Estimates from a network trained on simulations for possibly hypothetical materials (not simulated directly)

We ran ML-PBE0 on Zr$_{3}$Cu$_{6}$Sn$_{2}$Ge$_{3}$O$_{22}$ (P$\bar{1}$, no. 2) and found that its ε(0) is 14.1. We ran ML-DD-RSH-CAM with spin-orbit coupling on scandium pyrogermanate (Cmmm, no. 65) and found that its estimated energy gap is 6.83 eV. We ran ML-r²SCAN+rVV10 on a NiAl(110) contact to 1L-SnSe and found that its unrelaxed W$_{sep}$ is 1.24 J m⁻². When SrLaScO4 (P3) is calculated with ML-HSE06, the clamped-ion dielectric permittivity ε(∞) is 3.93. When a Pd(111) contact to 1L-GaS is calculated with ML-r²SCAN+rVV10, the unrelaxed W$_{sep}$ is 1.16 J m⁻². We ran ML-r²SCAN+rVV10 on glassy Se-Sb-As-S (29 at.% Sb, 25 at.% As and 6 at.% S, balance Se) (remark: a learned potential made the glass) and found that its formation energy E$_{f}$ is -0.08 eV per atom. When BiRb$_{2}$O$_{4}$ (bismuth rubidium oxide) (C2/c, no. 15) (300 K) is calculated with ML-r²SCAN, the isotopically pure lattice thermal conductivity is 1.04 W m⁻¹ K⁻¹. We ran ML-r²SCAN+rVV10 with HSE06 band edges on MgMoN$_{2}$(0001)/cubic TiO$_{2}$(110), fit 3 and found that its valence band offset E$_{v}$(MgMoN$_{2}$) − E$_{v}$(TiO$_{2}$) is 3.31 eV. We ran ML-r²SCAN on the Mg-Au-Zn-Pd compound MgAu$_{4}$ZnPd$_{2}$ (R$\bar{3}$m, no. 166) and found that its Drude plasma energy ħΩ_p is 6.76 eV. When amorphous C81B10N9 at 3.338 g/cm³ is calculated with ML-r²SCAN+rVV10 (remark: a learned potential made the glass), the formation energy E$_{f}$ is 0.47 eV per atom. When CuGe$_{16}$F$_{31}$ (P1, no. 1) is calculated with ML-r²SCAN, the ε(0) is 15.3. When AgPO3 (P21/m) is calculated with ML-HSE06, the estimated energy gap is 3.82 eV.